Estimated by a model fitted to DFT

wurtzite GaN, complex of a silver atom occupying a gallium site and a lithium atom at an interstitial site; ML-predicted HSE06; binding energy of the pair in charge state 0: 0.88 eV
bulk hexagonal BN, O-on-N substitution in the first coordination shell of a single Na atom replacing B; estimated HSE06; binding energy evaluated at mid-gap: 4.76 eV
2H-WS2, vacancy of S next to interstitial K; ML-HSE06; charge-conserving binding energy for v_S(-1) + K_i(+1) → v_S–K_i(0): 0.9 eV
wurtzite ZnO, Hf_Zn-Sn_Zn complex; ML-HSE06; binding energy for Hf_Zn(+2) + Sn_Zn(+2) → Hf_Zn–Sn_Zn(+4): -1.64 eV
monoclinic HfO2, nearest-neighbor pair of interstitial cobalt and a Te_O substitution; ML-estimated HSE06; binding energy when E_F lies at the host's own trapped hole's level: -3.89 eV
4H-SiC (P63mc), Se at a site normally held by Si next to a single N interstitial; estimated HSE06; complex binding energy with E_F at the conduction band's bottom: 0.93 eV
cubic In2O3, Na_In substitution paired with a F_i interstitial; surrogate HSE06; binding energy (positive if they attract) (Fermi level at the conduction band's bottom): -0.39 eV
beta-Ga2O3, nearest-neighbor pair of Zr substituting for Ga and Cd at a Ga site; ML-estimated HSE06; binding energy of the pair in charge state 0: 0.54 eV